Estimated by a model fitted to DFT

We ran ML-predicted HSE06 on P on Si's site next to interstitial Be in diamond cubic Si [Fd-3m] and found that its pair binding energy (neutral defects, > 0 is attractive) is 0.28 eV. When the (P_B–V_As) defect complex in c-boron arsenide is calculated with surrogate HSE06, the pair binding energy ((P_B-V_As)^{×} from P_B^{•} + V_As′, > 0 is attractive) is 2.83 eV. When the (Si_Ga–Ti_Ga) defect complex in wurtzite gallium nitride is calculated with ML-HSE06, the pair binding energy (neutral defects, > 0 is attractive) is 0.08 eV. We ran surrogate HSE06 on the (Fe_Ge–Mn_i) defect complex in α-quartz germanium dioxide and found that its pair binding energy ((Fe_Ge-Mn_i)^{×} from Fe_Ge′ + Mn_i^{•}, > 0 is attractive) is 1.73 eV. We ran ML-predicted HSE06 on the (C_O–Ga_O) defect complex in hexagonal lanthanum oxide [P-3m1, No. 164] and found that its pair binding energy ((C_O-Ga_O)^{•••••••} from C_O^{••••} + Ga_O^{•••}, > 0 is attractive) is -0.01 eV. When the (Ge_Si–Te_Si) defect complex in 3C-silicon carbide [F-43m, No. 216] is calculated with ML-HSE06, the pair binding energy ((Ge_Si-Te_Si)^{••} from Ge_Si^{×} + Te_Si^{••}, > 0 is attractive) is -0.08 eV. We ran estimated HSE06 on the (Mn_In–Mo_In) defect complex in bixbyite indium oxide and found that its pair binding energy ((Mn_In-Mo_In)^{•} from Mn_In^{×} + Mo_In^{•}, > 0 is attractive) is 0.15 eV. We ran estimated HSE06 on the (Ni_i–O_i) defect complex in monoclinic zirconia [P21/c, No. 14] and found that its pair binding energy (EF at the CBM, > 0 is attractive) is 0.21 eV. We ran ML-estimated HSE06 on the (Li_Al–N_i) defect complex in wurtzite aluminum nitride and found that its pair binding energy ((Li_Al-N_i)′ from Li_Al′′ + N_i^{•}, > 0 is attractive) is 2.4 eV. When the (P_Ge–Pt_Ge) defect complex in diamond-cubic germanium [Fd-3m, No. 227] is calculated with surrogate HSE06, the pair binding energy ((P_Ge-Pt_Ge)^{×} from P_Ge^{•} + Pt_Ge′, > 0 is attractive) is 0.6 eV. We ran ML-HSE06 on P on Si's site next to Sc on Si's site in alpha-quartz SiO2 [P3221] and found that its pair binding energy (neutral defects, > 0 is attractive) is 6.52 eV. When Mn on Hf's site next to interstitial H in HfZrO4 [Pc] (an ordered alloy) is calculated with ML-predicted HSE06, the pair binding energy ((Mn_Hf-H_i)′′′′ from Mn_Hf′′′ + H_i′, > 0 is attractive) is -0.06 eV. We ran estimated HSE06 on Mn on In's site next to interstitial Cu in zinc-blende InP [F-43m] and found that its pair binding energy (EF at the VBM, > 0 is attractive) is 0.09 eV. When the (Y_Si–V_O) defect complex in zircon-type hafnium silicate is calculated with ML-estimated HSE06, the pair binding energy ((Y_Si-V_O)′′ from Y_Si′ + V_O′, > 0 is attractive) is 0.75 eV. When the (Fe_i–N_i) defect complex in sapphire (alumina) is calculated with ML-predicted HSE06, the pair binding energy ((Fe_i-N_i)^{•••••} from Fe_i^{•••} + N_i^{••}, > 0 is attractive) is -1.54 eV. We ran ML-HSE06 on the (Be_Ge–O_Ge) defect complex in zinc-blende Si0.5Ge0.5 (ordered alloy structure) and found that its pair binding energy ((Be_Ge-O_Ge)′′ from Be_Ge′′ + O_Ge^{×}, > 0 is attractive) is 0.33 eV. When the (N_O–Ni_i) defect complex in polar orthorhombic hafnium oxide [Pca21, No. 29] is calculated with estimated HSE06, the pair binding energy (Fermi level at the host's own trapped hole's level, > 0 is attractive) is -3.57 eV. We ran estimated HSE06 on the (Ag_Ti–Sc_Ti) defect complex in anatase titanium dioxide and found that its pair binding energy ((Ag_Ti-Sc_Ti)^{×} from Ag_Ti^{×} + Sc_Ti^{×}, > 0 is attractive) is 0.5 eV. We ran estimated HSE06 on Re on Si's site next to interstitial Si in β-Si3N4 [P63/m] and found that its pair binding energy ((Re_Si-Si_i)^{•••} from Re_Si^{•} + Si_i^{••}, > 0 is attractive) is -0.76 eV. When Ca on Sc's site next to Hf on Sc's site in cubic Sc2O3 [Ia-3] is calculated with surrogate HSE06, the pair binding energy ((Ca_Sc-Hf_Sc)^{×} from Ca_Sc′ + Hf_Sc^{•}, > 0 is attractive) is 0.33 eV. We ran ML-predicted HSE06 on the (Co_i–Zn_i) defect complex in wurtzite zinc oxide and found that its pair binding energy (neutral defects, > 0 is attractive) is -0.32 eV. When the (Lu_In–Sn_In) defect complex in InGaZnO4 (IGZO) [P2/m, No. 10] (ordered alloy structure) is calculated with surrogate HSE06, the pair binding energy (neutral defects, > 0 is attractive) is 0.03 eV. When the (I_O–Ni_i) defect complex in β-gallium oxide is calculated with ML-estimated HSE06, the pair binding energy ((I_O-Ni_i)^{•} from I_O^{•} + Ni_i^{×}, > 0 is attractive) is 0.19 eV. When the (Sc_Mg–Cl_i) defect complex in periclase (magnesium oxide) is calculated with ML-estimated HSE06, the pair binding energy ((Sc_Mg-Cl_i)′ from Sc_Mg^{×} + Cl_i′, > 0 is attractive) is 0.65 eV.